# Surrogate-model predictions for real and hypothetical materials

crystal, space group, system, functional, remark, result
Fe7Tc(AsO4)8, Pm, -, ML-r²SCAN+U, without LO-TO splitting, top optical phonon 957 cm-1
Mg2ZnGa3, Cmcm, -, ML-DFT-r2SCAN, -, shear modulus 22.3 GPa
Cd3Al2Ti3O12, P1, -, ML-r²SCANh, without LO-TO splitting, top optical phonon 819 cm-1
amorphous 21.8Y2O3–38.5HfO2–33.3ZrO2–6.4Al2O3 (mol%), -, -, ML-r²SCAN+rVV10, a learned potential made the glass, Young's modulus 133 GPa
"LuPb on amorphous Al2O3, with 7 interfacial O atoms per nm²", -, -, ML-DFT-r2SCAN, a learned potential made the glass, unrelaxed work of separation 3.39 J/m²
monolayer PdS2 on NbC(100), -, -, ML-r²SCAN+rVV10 with HSE06 band edges, this method failed a lab check, electron barrier 0.56 eV
Sc36Ti4V18In3Sn3, R-3, -, ML-DFT-r2SCAN, -, shear modulus 39.6 GPa
Be2B2W3SO10, P63/mmc, -, ML-DFT-r2SCAN, -, mean electron mass 2.75 m_e
PbTi0.5Sn0.5O3–NaSbO3 heterointerface grown on BiScO3(001), -, -, an ML model of a dielectric-dependent hybrid + SOC, this method failed a lab check, electron barrier from the first layer into the second -1.76 eV
NdAsSe, Imm2, "interstitial Se (Se_i) diffusion, ion charge: -2, path: the easiest", ML-r²SCAN+rVV10 on a learned potential's paths, -, migration barrier 0.39 eV
CdZnSe2, Cm, C_Se, ML-r²SCAN+rVV10 with HSE06 band edges, further charges may be stable, transition level above valence band (0/-1) 0.63 eV
BaCrIrO6, P312, -, ML-DFT-HSE06, -, electronic permittivity 6.31